{"formula": "BaAl4SnTe8", "sg": "C2", "xc": "ML-r²SCAN", "conduction-band effective mass [m0]": 0.58}
{"formula": "Pt3As2Te2", "sg": "Cm", "xc": "ML-r²SCAN", "room-temperature resistivity [μΩ cm]": 28.8}
{"formula": "RhNb2Mo", "sg": "Immm", "xc": "ML-r²SCAN", "plasma energy ħω_p [eV]": 5.79}
{"formula": "Pd3AgLa", "sg": "P21/m", "case": "(10-1)-oriented surface", "xc": "ML-r2SCAN+rVV10", "work function φ [eV]": 3.71}
{"formula": "SrMgSn2O6", "sg": "R3", "xc": "ML-r²SCAN", "bulk modulus B [GPa]": 134}
{"formula": "LaAu2Fe3", "sg": "P6/mmm", "case": "(11-20)-oriented surface", "xc": "ML-r²SCAN", "work function φ [eV]": 3.71}
{"formula": "K2NiAs4Se8", "sg": "P-1", "xc": "ML-HSE", "predicted band-gap energy [eV]": 1.82}
{"formula": "amorphous La0.46Si0.45Al0.09O1.725", "xc": "ML-r2SCAN+rVV10", "remark": "a learned potential made the glass", "modulus of elasticity in tension [GPa]": 79}
{"formula": "SrZr3Cd7O14", "sg": "Pc", "xc": "ML-HSE06, on the structure from r2SCAN", "HSE06 electronic dielectric constant": 4.34}
{"formula": "Cu2ZnSiTe2S2", "sg": "C2", "case": "substitutional Cl on the Te site (Cl_Te), growth conditions most conducive to defect formation", "xc": "ML-r2SCAN with HSE06 band edges", "remark": "further charges may be stable", "formation energy for E_F in the middle of the band gap [eV]": 1.12}
{"formula": "amorphous Si37As21S42", "xc": "ML-HSE", "remark": "a learned potential made the glass", "predicted bandgap energy with band tails omitted [eV]": 2.70}
{"formula": "Sm2RhS", "sg": "Cmcm", "xc": "ML-r²SCAN", "remark": "4f levels left out", "predicted band-gap energy [eV]": 0.00}
{"formula": "Al2Ge3P2N4", "sg": "F-43m", "case": "Al on the P site (Al_P)", "xc": "ML-r2SCAN with HSE06 band edges", "remark": "further charges may be stable", "(+/0) defect level above the top of the valence band [eV]": 1.17}
{"formula": "monolayer Sb2Te3/ZrN (100)", "xc": "ML-r2SCAN+rVV10 with HSE06 band edges", "remark": "this method failed a lab check", "Schottky barrier Φ_n [eV]": -0.44}
{"formula": "SrGeO3/Sr0.5Pb0.5SnO3 heterostructure, coherently strained to (001)-oriented BiSc0.75In0.25O3", "xc": "an ML model of a dielectric-dependent hybrid+SOC", "remark": "this method failed a lab check", "band offset CBM(Sr0.5Pb0.5SnO3) − CBM(SrGeO3) [eV]": 1.53}
{"formula": "Pt4CoSb3", "sg": "P4/mmm", "xc": "ML-r2SCAN+rVV10", "predicted band-gap energy [eV]": 0.00}